Machine-learning estimates, not calculations

With ML-r²SCAN+rVV10, we obtain for a film of hexagonal VB2(10-11) on cubic TbMg(100) an interfacial work of separation of 3.16 J/m².

With ML-r²SCAN+rVV10, we obtain for a film of hexagonal YGa2(0001) on hexagonal CdS(11-20) (remark: this method failed a lab check: work of separation) an interfacial work of separation of 2.26 J/m².

Calculations on a film of tetragonal In(110) on SiO2(101) [I-42d] with ML-r²SCAN+rVV10 (remark: this method failed a lab check: work of separation) yield an interfacial work of separation of 1.54 J/m².

Calculations on Fd-3m ZrMo2(110) on I222 Ag2BaSnSe4(001) with ML-r²SCAN+rVV10 (remark: this method failed a lab check: work of separation) yield an interfacial work of separation of 2.64 J/m².

With ML-r²SCAN+rVV10, we obtain for a film of orthorhombic FeAs2(101) on trigonal SrMg2N2(0001) an interfacial work of separation of 1.28 J/m².

With ML-r²SCAN+rVV10, we obtain for a film of trigonal CdAs2O6(10-11) on cubic ZnS(110) an interfacial work of separation of 0.31 J/m².

With ML-r²SCAN+rVV10, we obtain for Pm-3m HoTl(110) on P-6m2 WC(10-10) an interfacial work of separation of 3.2 J/m².

Calculations on a film of cubic Cu3TaSe4(110) on cubic Li3Sb(110) with ML-r²SCAN+rVV10 yield an interfacial work of separation of 0.98 J/m².

With ML-r²SCAN+rVV10, we obtain for a film of cubic YB12(110) on HfO2(110) [Pca21] (remark: this method failed a lab check: work of separation) an interfacial work of separation of 2.85 J/m².

Calculations on a film of monoclinic CuAl(11-2) on cubic MgO(100) with ML-r²SCAN+rVV10 (remark: this method failed a lab check: work of separation) yield an interfacial work of separation of 0.8 J/m².

With ML-r²SCAN+rVV10, we obtain for a film of trigonal SrMg2Sb2(0001) on rhombohedral NaErS2(0001) an interfacial work of separation of 0.64 J/m².

Calculations on R-3m PdCoO2(0001) on Aea2 Si2CN4(100) with ML-r²SCAN+rVV10 (remark: this method failed a lab check: work of separation) yield an interfacial work of separation of 2.65 J/m².